Formula	Space group	Case	Functional	Remark	Result
amorphous Ge14As6S58Se22	-	-	an ML model of a learned potential	-	ρ 2.80 g cm⁻³
calcium fluoride CaF2	Pbcn	-	ML-HSE06	-	clamped-ion dielectric permittivity ε(∞) 2.07
P3121 Se(10-10) on Pm-3m SrTiO3(110)	-	-	ML-r2SCAN+rVV10	this method failed a lab check	work of separation 0.34 J m⁻²
BaHf0.25Ti0.75O3/bismuth indate heterostructure (substrate: LaInO3(001))	-	-	an ML model of a dielectric-dependent hybrid with spin–orbit coupling	this method failed a lab check	VBM of the first layer relative to the second layer -0.56 eV
Tc5P4Ni6	I4	-	ML-r2SCAN	-	K0 245 GPa
platinum(001)/vanadium monoboride (111) interface	-	-	ML-r2SCAN+rVV10	this method failed a lab check	work of separation 5.03 J m⁻²
zinc titanium oxide ZnTiO3	R-3	neutral vacancy on the O sublattice (V_O), O-rich conditions	ML-r2SCAN	-	formation enthalpy 5.36 eV
BaBi2Si3At9(TeAt3)	P213	(100) facet	ML-r2SCAN	-	ionization energy 5.66 eV
Fm-3m ThN(100) on Fd-3m YRh2(110)	-	-	ML-r2SCAN+rVV10	this method failed a lab check	work of separation 3.08 J m⁻²
CaAg/silicon(110) stack	-	-	ML-r2SCAN	-	specific interface energy γi 0.24 J m⁻²
FeNb3Se8	P-3m1	-	ML-r2SCAN	-	K0 30.8 GPa
(01-15) intermetallic Tb2Pt6Sn surface	R-3m	-	ML-r2SCAN	-	WF 4.31 eV
intermetallic SrNi2Zn3	Cmcm	-	ML-r2SCAN	-	estimated band gap Eg 0.00 eV
amorphous Si0.53Al0.47O1.198N0.378	-	-	ML-HSE06	a learned potential made the glass	estimated band gap including tail states 4.60 eV
(331) intermetallic NiRuZnSn surface	F-43m	-	ML-PBEsol	-	γ_surf 1.49 J m⁻²
SrHfSiO5	R3m	-	ML-r2SCAN+rVV10	-	mean κ_lat at 300 K with no phonon–isotope scattering (r2SCAN phonon BTE) 2.28 W/m·K
Ge2Pd2PtCl12	P-1	-	ML-r2SCAN and r2SCAN+rVV10	-	εs 4.93
Sc5Al17V4Ga3Sn	Cm	-	ML-PBEsol	-	electrical resistivity at 300 K 54 μΩ-cm
tantalum nitride (10-10) (P-62m) on an indium phosphide (110) substrate	-	-	ML-r2SCAN+rVV10	this method failed a lab check	work of separation 2.24 J m⁻²
GdHg2	P6/mmm	(20-21) surface	ML-PBEsol	-	WF 3.61 eV
amorphous (SiO2)0.84(MgO)0.16	-	-	ML-HSE06	a learned potential made the glass	estimated band gap including tail states 5.74 eV
Li2BaGeTe4	I-42m	-	ML-r2SCAN+rVV10	-	E_form -1.03 eV/atom
Cs4Ta3O11F13	R3	-	ML-HSE06	-	clamped-ion dielectric permittivity ε(∞) 2.10
CsCuMgAl4Ge4S12	I-4	-	ML-r2SCAN+rVV10	-	estimated band gap Eg 2.11 eV